ML-r2SCAN predicts that the (001) surface plane of LiH2As3O9 [P2_1/c, #14] has a predicted electronic band gap of the surface of 3.72 eV.